Crystal	Space group	Case	Functional	Remark	Result
amorphous Ge33Si21Ga8Te38	-	-	ML-r2SCAN+rVV10	a learned potential made the glass	formation energy 0.05 eV/atom
single-layer GeSe/Bi(0001) interface	-	-	ML-r2SCAN+rVV10	-	unrelaxed work of separation 0.40 J/m²
Ni7Ir	Fm-3m	-	ML-DFT-r2SCAN	-	formation energy 0.03 eV per atom
MoFe2P12	Pbcn	Se_P	ML-DFT-HSE06	further charges may be stable	transition level above valence band (+1/0) 0.60 eV
Ba2PrOsO6	C2/m	-	ML-DFT-HSE06	4f levels left out	estimated band gap 2.07 eV
Cu2HgSiTe2Se2	C2	Li on Hg's site	ML-r2SCAN+rVV10 with HSE06 band edges	further charges may be stable	transition level above valence band (0/-1) 0.03 eV
ReSi23O48	P1	-	ML-DFT-r2SCAN	-	formation energy -2.90 eV per atom
Ge	Fd-3m	S_Ge	ML-DFT-HSE06	further charges may be stable	transition level above valence band (+1/0) 0.48 eV